Rough figures, taken from calculations and perturbed at random

We ran approximate DFT-HSE06 on an yttrium-on-hafnium substitution adjacent to a sulfur-on-oxygen substitution in monoclinic HfO2 (remark: a level of S_O–Y_Hf may be missing) and found that its binding energy (positive if they attract) (S_O(+4) + Y_Hf(-1) → S_O–Y_Hf(+3)) is 0.81 eV.